# Predictions of a model fitted to DFT for possibly hypothetical materials (not first-principles results)

an ML model of a dielectric-dependent hybrid with spin–orbit coupling gives β-Al0.75In0.25GaO3/β-Al0.5In0.25Ga1.25O3 on β-Al0.75Ga1.25O3(010) (remark: this method failed a lab check) a VBO (β-Al<sub>0.75</sub>In<sub>0.25</sub>GaO<sub>3</sub> relative to β-Al<sub>0.5</sub>In<sub>0.25</sub>Ga<sub>1.25</sub>O<sub>3</sub>) of -0.1 eV.
ML-r²SCAN predicts that monoclinic La<sub>4</sub>O<sub>13</sub>Si<sub>4</sub> in Pc, no. 7 has a m<sub>h</sub> of 6 m₀.